Estimated by a model fitted to DFT

ML-estimated r²SCAN+rVV10 predicts that the La₁₀Si₈O₃(101̄0)/K₂Se(111) interface (remark: this method failed a lab check: work of separation) has a work of separation of 0.6 J/m2.
ML-estimated r²SCAN+rVV10 gives the TiN(100)/PbTe(110) interface (remark: this method failed a lab check: work of separation) a work of separation of 0.68 J/m2.
ML-estimated r²SCAN+rVV10 predicts that the Re(0001)/ScSi(001) interface has a work of separation of 3.58 J/m2.
ML-estimated r²SCAN+rVV10 predicts that the NiCl₂(0001)/CaSO₄(001) interface has a work of separation of 0.24 J/m2.
ML-estimated r²SCAN+rVV10 gives the MoP(0001)/RbHoSe₂(101̄1) interface (remark: this method failed a lab check: work of separation) a work of separation of 1.41 J/m2.
ML-estimated r²SCAN+rVV10 gives Pd(111)/NbC(110) (rock salt type) (remark: this method has passed no lab check, and failed one on pairs that react) a work of separation of 4.21 J/m2.
ML-estimated r²SCAN+rVV10 predicts that F-43m CdTe(100) on Fm-3m NiO(100) has a work of separation of 0.64 J/m2.
ML-estimated r²SCAN+rVV10 predicts that the HfSiS(001)/Co₂MnAl(100) interface has a work of separation of 1.83 J/m2.